None of the values below was calculated or measured; each is a machine-learned estimate of what the named method would yield. Some random noise has been added.

The estimated HSE06 result for the binding energy E_b for neutral pair from neutral constituents (positive means attraction) of Li on Si's site next to Ni on Si's site in zinc-blende SiGe (F-43m, an ordered alloy) is 0.5 eV.
System: Na$_2$O(111) (antifluorite type) covered first with 11.5 atoms/nm² of H and then with Ir(001) (remark: not checked against measurements); functional: estimated r2SCAN; work of separation: 0.52 J/m².
Note that the estimated r2SCAN segregation energy (energy change on moving the dopant from inside the semiconductor to its most stable interface site) for the Mn interstitial placed at the Lu$_3$Si$_5$ (AlB2 type with ordered vacancies)-on-Ge(110) interface (remark: an idealized interface) is -3.5 eV.
With the estimated HSE06 functional, the vacancy-dopant cluster binding energy (amount by which the neutral cluster lies below all its isolated neutral parts) for the Sn2Be2V complex in diamond-cubic Ge (Fd-3m) works out to 2.6 eV.
The estimated HSE06 value of the E_bind (neutral pair from neutral constituents, positive means attraction) for a substitutional Ru impurity neighboring a S interstitial in diamond cubic elemental silicon is 1.33 eV.
For the binding energy of the complex (energy released on pairing) for neutral pair from neutral constituents for the Li interstitial paired with the Ti vacancy in rutile TiO$_2$, the estimated HSE06 value is 4.6 eV.
The estimated r2SCAN+rVV10 data give the work of separation for Cu(111)/NiGe(011) (MnP type) with 0.82 ML of F between film and substrate (remark: this method has passed no lab check, and failed one on pairs that react) as 1.4 J/m².
Turning to an overlayer of Sr(001) on TiC(001) (rock salt type) with 13.4 atoms of Mg per square nanometre at the buried interface (remark: this method has passed no lab check, and failed one on pairs that react), the estimated r2SCAN+rVV10 work of adhesion (energy per area to part the interface into relaxed surfaces, leaving the impurity where the energy is lower) amounts to 1.2 J/m².
In this work, the relaxed work of separation (impurity left on the energetically preferred surface) for Cd(0001) on B-terminated AlB$_2$(0001) (aluminium diboride type) with 11.0 atoms of Si per square nanometre between them (remark: this method has passed no lab check, and failed one on pairs that react) at the estimated r2SCAN+rVV10 level is about 0.8 J/m².
With exchange and correlation described by estimated r2SCAN, the film-substrate work of separation (including relaxation, with the impurity remaining on the surface where it is more stable) for an overlayer of Sb(0001) on LaGaO$_3$(120) (orthorhombic perovskite type) with Cl at 0.90 monolayer coverage at the buried interface (remark: not checked against measurements) is about 0.58 J/m².
At the estimated r2SCAN level, the interfacial segregation energy (energy at the preferred interface site, taking the semiconductor interior as zero) for a substitutional Te atom at the interface that Ge(001) forms with a-Tm$_{0.9}$Zn$_{0.1}$O$_{1.45}$ (remark: an idealized interface; a learned potential made the glass) is -2.17 eV.
